Neural-network predictions for real and hypothetical materials:

ML-r²SCAN gives H in Au at 600 K a free energy of segregation to grain boundaries of -0.13 eV.
ML-r²SCAN predicts that Pt alloyed with H (T = 800 K) has a free energy of segregation to grain boundaries of -0.12 eV.
ML-r²SCAN gives Al alloyed with Y (T = 700 K) a free energy of segregation to grain boundaries of -0.92 eV.
ML-r²SCAN predicts that Al alloyed with Ba (T = 400 K) has a free energy of segregation to grain boundaries of -2.27 eV.
ML-r²SCAN gives W alloyed with As (T = 650 K) a free energy of segregation to grain boundaries of -1.86 eV.
ML-r²SCAN gives Ru alloyed with Hg (T = 700 K) a free energy of segregation to grain boundaries of -0.89 eV.
ML-r²SCAN predicts that N in Ta at 550 K has a free energy of segregation to grain boundaries of -1.31 eV.
ML-r²SCAN gives Ti alloyed with Hf (T = 400 K) a free energy of segregation to grain boundaries of -0.15 eV.